compound; symmetry; case; theory; remark; result
Ba₂Ir₃O₈; C2/m; -; ML-r2SCAN; -; high-frequency dielectric constant 8.3
ZnBe3MoN4; R3m; -; ML-r2SCAN; -; bulk modulus K 238 GPa
InGa3P4; P-43m; Si on P's site; ML-r²SCAN with HSE06 band edges; further charges may be stable; (0/−1) thermodynamic transition level above the valence band edge 0.16 eV
Zn; Fm-3m; dilute Au solute; ML-r2SCAN; -; solution energy referenced to the solute's elemental chemical potential -0.14 eV